{"compound": "SrLi4Ca3Mg4Ag", "space_group": "I4/mmm, #139", "method": "ML-r2SCAN", "shear modulus [GPa]": 10.6}
{"compound": "HgAlPSe", "space_group": "R3m, #160", "system": "neutral Se vacancy (VSe), Se-rich", "method": "ML-r2SCAN", "defect formation enthalpy ΔH_f [eV]": 1.47}
{"compound": "AlP (110)/ZrPt3 interface", "method": "ML-r2SCAN", "specific interfacial energy [J/m^2]": 0.80}
{"compound": "ZnS (110)/Zr2Si interface", "method": "ML-r2SCAN", "specific interfacial energy [J/m^2]": 0.07}